Machine-learning estimates for materials that may not exist (not first-principles results)

Crystal  Space group  Case  Functional  Remark  Result
body-centered cubic molybdenum  -  isolated Ag impurity  ML-r2SCAN  -  impurity solution energy relative to its pure element 1.98 eV
tetragonal Fr₂MnF₄  I4/mmm, #139  -  ML-r2SCAN+U  -  predicted energy band gap 3.75 eV
F-43m InP(100) on Pm-3m BaSnO3(110), fit 2  -  -  ML-r2SCAN+rVV10 with HSE06 band edges  -  hole barrier from InP into BaSnO₃ 2.43 eV
W₃Ti–a-HfO₂ interface, interfacial oxygen 4.5 nm⁻²  -  -  ML-r2SCAN  a learned potential made the glass  unrelaxed work of adhesion 3.58 J m-2
HfNi₂Ga/ZnO(000-1)  -  -  ML-r2SCAN  -  energy per unit interface area -2.37 J m-2
Sr₃Ti₂O₇(001) with a TiO₂(100) [P4₂/mnm] overlayer  -  -  ML-r2SCAN+rVV10  this method failed a lab check  work per unit area to separate the interface into two free surfaces 0.47 J m-2
Sr5Mg4Rh  P4/mmm  -  ML-r2SCAN  -  plasma energy ħω_p 3.94 eV
Ba0.5Ca0.5Hf0.25Sn0.75O3/CaZrO3 on Sr0.5Pb0.5HfO3(001)  -  -  an ML model of a dielectric-dependent hybrid + spin-orbit coupling  this method failed a lab check  electron barrier from Ba₀.₅Ca₀.₅Hf₀.₂₅Sn₀.₇₅O₃ into CaZrO₃ 1.37 eV
a-HfO₁.₇₁N₀.₁₉ deposited on Si  -  -  ML-r2SCAN with hybrid band edges  a learned potential made the glass; this method failed a lab check  electron barrier from Si into Hf₁O₁.₇₁N₀.₁₉ 1.36 eV
triclinic ZnInF₅·7H₂O  P-1, #2  -  ML-r2SCAN+rVV10  -  valence-band hole effective mass 12.6 mₑ
trigonal Be(VO₃)₂  P-3, #147  -  ML-r2SCAN  -  bulk elastic modulus 27.5 GPa
amorphous Ti55Cr45 oxide  -  -  ML-r2SCAN+rVV10  a learned potential made the glass  ΔE_form -2.69 eV atom⁻¹
ErZn₁₂/GaAs(001)  -  -  ML-r2SCAN  -  energy per unit interface area 0.61 J m-2
hexagonal Pt₉Cu₃Ga₅(10-10)  P-62m, #189  -  ML-r2SCAN  -  specific surface energy 1.49 J m-2
Al(111)/ML MoSSe (S side down)  -  -  ML-r2SCAN+rVV10 with HSE06 band edges  this method failed a lab check  electron Schottky barrier 0.28 eV
cubic Yb₃AlN(2 1 1)  Pm-3m, #221  -  ML-r2SCAN  -  specific surface energy 1.25 J m-2
orthorhombic K₂In₂AuO₈(1 0 0)  Imm2, #44  -  ML-r2SCAN  -  workfunction 5.19 eV
rhombohedral BaZr₄(PO₄)₆  R-3, #148  Zr-site In, in the growth that favours it most  ML-r2SCAN with HSE06 band edges  further charges may be stable  defect formation enthalpy with the Fermi energy at midgap -0.10 eV
amorphous Ge₃Sb₂₂Se₇₅  -  -  ML-r2SCAN  a learned potential made the glass  total dielectric constant (electronic + ionic) 18.1
amorphous Si75Sr17As8 oxynitride with 11% N  -  -  ML-r2SCAN  a learned potential made the glass  energy of formation per atom -2.70 eV atom⁻¹
triclinic ZnGa₈Al₆  P-1, #2  -  ML-r2SCAN  -  modulus of rigidity 15.7 GPa
orthorhombic MnP₂S₆(0 1 0)  Imm2, #44  -  ML-r2SCAN+D4  -  ionization potential 6.14 eV
orthorhombic Ra₂Ac₂Mn₄O₁₁  Cmmm, #65  at 300 K  ML-r2SCAN+U  -  lattice thermal conductivity without isotope scattering 4.2 W m⁻¹ K⁻¹
GdTi4O9  P4/n  -  ML-r2SCAN+U  -  αV/3 at 300 K 7.7 ppm/K